Estimated by a model fitted to DFT

crystal, system, theory, remark, result
HfO2, "Mn interstitial carrying total charge +2, polar orthorhombic", ML-estimated r2SCAN, -, hopping barrier for long-range diffusion 2.78 eV
SiC, "Fe_i with charge +3, 4H", surrogate r2SCAN, -, long-range migration barrier 2.81 eV
corundum (Al2O3), Fe_Al-O_i complex, estimated HSE06, shallow levels aren't counted, 0/-1 thermodynamic level (from VBM) 3.89 eV